| compound | symmetry | functional | remark | result |
|---|---|---|---|---|
| LiY4H9S9O2 | Cc | ML-DFT-r2SCAN | without LO-TO splitting | ω_max(Γ) 3553 cm-1 |
| non-crystalline Si-B-Zn-O (cation ratio Si:B:Zn = 52:28:20) | - | ML-DFT-r2SCAN | a learned potential made the glass | total dielectric constant (electronic + ionic) 4.91 |
| Mg2PdCl6 | C2221 | ML-r2SCAN+U+rVV10 | - | effective mass of electrons 9.7 m0 |
| Sr0.5Ca0.5Hf0.5Sn0.5O3–KSb0.5Ta0.5O3 heterointerface, (001) orientation, at the in-plane lattice constant of CaHfO3 | - | an ML model of a dielectric-dependent hybrid + SOC | this method failed a lab check | Ec(KTa0.5Sb0.5O3) - Ec(Sr0.5Ca0.5Hf0.5Sn0.5O3) -1.75 eV |